Rough figures, taken from calculations and perturbed at random.

In approximate HSE06 + SOC, the hole barrier from the first layer into the second associated with InAs/Al0.8125In0.1875Sb, (001) orientation, at the in-plane lattice constant of GaSb is -0.38 eV.
For the free energy of segregation to grain boundaries of a solid solution of iodine in palladium at a temperature of 600 K, approximate r2SCAN meta-GGA yields about -0.78 eV.
The predicted shift of the electron barrier for S_Si at the a-Ti0.33Si0.67/Si contact (plane 2, site 1, 4 Si neighbours, sample 1), using approximate HSE06 + SOC, is -0.47 eV.
The approximate r2SCAN meta-GGA prediction for the unrelaxed work of separation of the amorphous HfO2–Ca interface (remark: a learned potential made the glass) is about 3.4 J/m².
For the binding energy (positive if they attract) (between neutral defects) for a Si(Ga)-C(Ga) pair in wurtzite gallium mononitride (P6_3mc), the approximate HSE06 hybrid DFT value is 0.97 eV.
